Approximate values from a learned model for known or invented materials

1. In<sub>2</sub>O<sub>5</sub>Si (C2/c), neutral vacancy on the O sublattice (VO): ML-r2SCAN vacancy-induced change in total magnetic moment 0.003 Bohr magnetons
2. LuLiHfS4 (P4122), neutral S vacancy: ML-r2SCAN vacancy-induced change in total magnetic moment 0.008 Bohr magnetons
3. La<sub>2</sub>Li<sub>3</sub>O<sub>10</sub>Sr<sub>2</sub> (I4/mmm), neutral vacancy on the O sublattice (VO): ML-r2SCAN vacancy-induced change in total magnetic moment -0.111 Bohr magnetons
4. As<sub>4</sub>GaO<sub>16</sub>Sc<sub>3</sub> (P-4m2), neutral vacancy on the O sublattice (VO): ML-r2SCAN vacancy-induced change in total magnetic moment -0.001 Bohr magnetons